A fitted model's guesses for materials that may not exist (not simulated directly):

With ML-r2SCAN meta-GGA, we obtain for AlLiCs<sub>2</sub>F<sub>6</sub> (R-3m) a sum of IR intensities of 2669 km/mol.
With ML-r2SCAN+U and HSE06, we obtain for Ca3Te2Fe(CO3)6 (P-1) a sum of IR intensities of 23718 km/mol.
With ML-r2SCAN meta-GGA, we obtain for Cr<sub>2</sub>Mg<sub>3</sub>N<sub>6</sub> (Imm2) a sum of IR intensities of 14515 km/mol.
With ML-r2SCAN+rVV10 and r2SCAN, we obtain for MoCaO<sub>4</sub> (Amm2) a sum of IR intensities of 4051 km/mol.
Calculations on HfFeMnN<sub>3</sub> (P6<sub>3</sub>mc) with ML-r2SCAN meta-GGA yield a sum of IR intensities of 8421 km/mol.
Calculations on WSe<sub>3</sub>S<sub>8</sub> (P-6m2) with ML-r2SCAN+rVV10 and r2SCAN yield a sum of IR intensities of 643 km/mol.
With ML-r2SCAN+rVV10 and r2SCAN, we obtain for HfBaBr<sub>6</sub> (Pmma) a sum of IR intensities of 934 km/mol.
With ML-r2SCAN+rVV10 and r2SCAN, we obtain for LiAg2PSe4 (I-4) a sum of IR intensities of 1555 km/mol.
Calculations on Al<sub>2</sub>Sr<sub>3</sub>As<sub>4</sub> (C2/c) with ML-r2SCAN meta-GGA yield a sum of IR intensities of 2975 km/mol.
With ML-r2SCAN+rVV10 and r2SCAN, we obtain for TmTlS<sub>2</sub> (R-3m) a sum of IR intensities of 1822 km/mol.
With ML-r2SCAN+rVV10 and r2SCAN, we obtain for WSeS (R3m) a sum of IR intensities of 30.5 km/mol.
Calculations on HfMo2O8 (P21/c) with ML-r2SCAN+rVV10 and r2SCAN yield a sum of IR intensities of 12684 km/mol.
With ML-r2SCAN and HSE06, we obtain for RuLuSr<sub>2</sub>O<sub>6</sub> double perovskite a sum of IR intensities of 12492 km/mol.
With ML-r2SCAN+rVV10 and r2SCAN, we obtain for TiNI (R-3m) a sum of IR intensities of 5185 km/mol.
With ML-r2SCAN+U and HSE06, we obtain for Sr4Mn2GaGe3O14 (P-421m) a sum of IR intensities of 15105 km/mol.
With ML-r2SCAN+U+rVV10 and HSE06, we obtain for GeBr<sub>2</sub> (C2/m) a sum of IR intensities of 655 km/mol.
Calculations on MoDyO<sub>4</sub>Cl (P2<sub>1</sub>3) with ML-r2SCAN meta-GGA yield a sum of IR intensities of 5138 km/mol.
Calculations on HO (P2<sub>1</sub>/c) with ML-r2SCAN meta-GGA yield a sum of IR intensities of 3379 km/mol.
Calculations on La2CaZrO6 (P21/c) with ML-r2SCAN meta-GGA yield a sum of IR intensities of 10483 km/mol.
With ML-r2SCAN and HSE06, we obtain for Cu<sub>2</sub>AsO<sub>4</sub>F (P2<sub>1</sub>/m) a sum of IR intensities of 4137 km/mol.
Calculations on HgIn<sub>3</sub>CrCl<sub>6</sub>F<sub>2</sub> (Cmc2<sub>1</sub>) with ML-r2SCAN+U+rVV10 and HSE06 yield a sum of IR intensities of 3111 km/mol.
Calculations on AgFe3O5 (Cmcm) with ML-r2SCAN+U and HSE06 yield a sum of IR intensities of 8742 km/mol.
With ML-r2SCAN meta-GGA, we obtain for NbRbCs<sub>2</sub>O<sub>4</sub> (P2<sub>1</sub>/m) a sum of IR intensities of 3203 km/mol.
With ML-r2SCAN+rVV10 and r2SCAN, we obtain for Ba4MgBeAsPN2 (P21/m) a sum of IR intensities of 7778 km/mol.
Calculations on Sr2CaS3 (P-3m1) with ML-r2SCAN+rVV10 and r2SCAN yield a sum of IR intensities of 2350 km/mol.
With ML-r2SCAN meta-GGA, we obtain for AgBO<sub>2</sub> (R-3m) a sum of IR intensities of 3251 km/mol.
With ML-r2SCAN+rVV10 and r2SCAN, we obtain for TiTeMoSeO<sub>2</sub> (P-1) a sum of IR intensities of 5262 km/mol.
With ML-r2SCAN meta-GGA, we obtain for Sr5O2P2 (Aem2) a sum of IR intensities of 5364 km/mol.
Calculations on Ag2MgSnSe4 (P-42m) with ML-r2SCAN+U and PBEsol+U yield a sum of IR intensities of 1278 km/mol.
Calculations on NH4V(NH3)O(PO4) (P21) with ML-r2SCAN+U+rVV10 and HSE06 yield a sum of IR intensities of 15346 km/mol.
With ML-r2SCAN meta-GGA, we obtain for Ag<sub>3</sub>YSe<sub>3</sub> (R-3) a sum of IR intensities of 1535 km/mol.